Task: estimate the ML-r2SCAN result for Sc3ZrAs4 (P21/c).
Answer: bulk modulus 99 GPa

Task: estimate the ML-r2SCAN+rVV10 result for P and Sb on each other's sites in Al4Sb3P (P-43m) (charge: 0).
Answer: formation energy of a close antisite pair -0.15 eV

Task: estimate the ML-HSE06 + SOC result for In0.75Ga0.25As/In0.875Al0.0625Ga0.0625P on InP(110) (remark: this method failed a lab check).
Answer: electron barrier from In₀.₇₅Ga₀.₂₅As into In₀.₈₇₅Al₀.₀₆₂₅Ga₀.₀₆₂₅P 0.41 eV

Q: What does ML-r2SCAN+U+rVV10 give for W6PCl17 (C2) (at 300 K)?
A: The isotopically pure lattice thermal conductivity is 0.77 W/mK.

Q: What does ML-r2SCAN give for a single gold impurity atom in copper (Cu)?
A: The solution energy relative to the elemental solute is 0.11 eV.

Task: estimate the ML-r2SCAN+rVV10 result for TiN (100)/ZnAs₂ (100) (remark: this method failed a lab check).
Answer: work of separation 0.67 J/m2

Q: What does ML-r2SCAN give for tetragonal Se1 Ta3 (P4/nmm)?
A: The electrical resistivity at 300 K is 41.7 μΩ cm.

Task: estimate the ML-r2SCAN result for the rhombohedral Ce1 O7 Ta2 (011̄2) surface (R3̄m).
Answer: ionization potential 7.61 eV

Task: estimate the ML-r2SCAN+rVV10 result for ML GeS supported on Pt (100).
Answer: energy per unit area to separate the interface into unrelaxed slabs 3.13 J/m2

Task: estimate the ML model of a learned potential result for amorphous As80Ta20 oxide.
Answer: mass density 4.37 g/cm3

Task: estimate the ML-r2SCAN result for rhombohedral Cu8 Hg1 Mn1 Pd1 Sn1 (R3̄m).
Answer: predicted energy band gap 0.00 eV

Q: What does ML-r2SCAN give for tetragonal Au1 Pt2 Y2 (P4/mbm)?
A: The plasma energy ħω_p is 4.39 eV.

Task: estimate the ML-r2SCAN+rVV10 result for amorphous Si81B12Al7 oxynitride with 25% N (remark: a learned potential made the glass).
Answer: E 99 GPa

Q: What does ML-r2SCAN give for Ca_Zr in monoclinic zirconia (ZrO₂) (P2₁/c) (remark: further charges may be stable)?
A: The ε(0/−1) − Ev is 0.71 eV.

Task: estimate the ML-r2SCAN result for Ag2Sr2TeO6 (C2/m) (remark: without LO-TO splitting).
Answer: maximum zone-center phonon frequency (no LO-TO splitting) 661 1/cm

Q: What does ML-r2SCAN+rVV10 with HSE06 band edges give for ML BiOBr supported on ZrTe₂ (remark: this method failed a lab check)?
A: The n-type Schottky barrier is 0.13 eV.

Q: What does an ML model of the study of adsorption in HSE06 (starting from r2SCAN's structures) give for the tetragonal Li1 Ni1 Pd2 (102) surface (P4/mmm)?
A: The CO adsorption energy (HSE06) is -1.89 eV.

Q: What does ML-r2SCAN give for the (001) surface of Y2WCrC3 (Cm)?
A: The vacuum work function is 3.38 eV.

Task: estimate the ML-r2SCAN result for Ac2Hg5TeH2Se6 (I4/mmm).
Answer: rigidity modulus 15.8 GPa

Task: estimate the ML-r2SCAN result for amorphous aluminum lanthanum scandium oxide (Al₀.₄La₀.₃₅Sc₀.₂₅O₁.₅) (remark: a learned potential made the glass).
Answer: low-frequency dielectric constant 17.4

Q: What does ML-r2SCAN with HSE06 band edges give for Hᵢ in hexagonal silicon carbide (SiC) (P6₃mc) (in the growth regime where the defect forms most readily) (remark: further charges may be stable)?
A: The formation energy (EF = Eg/2) is 2.99 eV.

Task: estimate the ML-r2SCAN+rVV10 result for amorphous gallium aluminum oxide (Ga₀.₆₉Al₀.₃₁O₁.₅) (remark: a learned potential made the glass).
Answer: mass density 4.64 g/cm3

Q: What does ML-r2SCAN give for Te dissolved in Ru at 700 K?
A: The grain boundary segregation free energy is -1.01 eV.

Task: estimate the ML-r2SCAN result for monoclinic Mg1 Ni1 Sn3 (C2/m).
Answer: plasma energy ħω_p 4.62 eV